Estimated by a model fitted to DFT

Calculations on Ta2C (01-11) on a TiSi (110) substrate with ML-predicted r2SCAN+rVV10 yield an ideal work of separation of 3.15 J/m2.

With ML-predicted r2SCAN+rVV10, we obtain for I4/m Ti5Te4(100) on Pm-3n Nb3Ge(110) an ideal work of separation of 1.74 J/m2.

With ML-predicted r2SCAN+rVV10, we obtain for Fm-3m Al(100) on P-421m BaTe3(001) (remark: this method failed a lab check: work of separation) an ideal work of separation of 0.99 J/m2.

With ML-predicted r2SCAN+rVV10, we obtain for ZrB2 (0001) on a HoS (100) substrate an ideal work of separation of 2.32 J/m2.

Calculations on the CuPd (110)/Mo5Si3 (101) (W5Si3 structure) interface with ML-predicted r2SCAN+rVV10 (remark: this method has passed no lab check, and failed one on pairs that react) yield an ideal work of separation of 3.76 J/m2.

Calculations on Pt2Si (112) on a Na2Se (111) substrate with ML-predicted r2SCAN+rVV10 (remark: this method failed a lab check: work of separation) yield an ideal work of separation of 0.68 J/m2.

With ML-predicted r2SCAN+rVV10, we obtain for V6Si5 (110) on a Tc (10-10) substrate an ideal work of separation of 4.85 J/m2.

With ML-predicted r2SCAN+rVV10, we obtain for the Cu (001)/HfGeO4 (112) (scheelite structure) interface (remark: this method failed a lab check: a work of adhesion's change between two substrates) an ideal work of separation of 1.73 J/m2.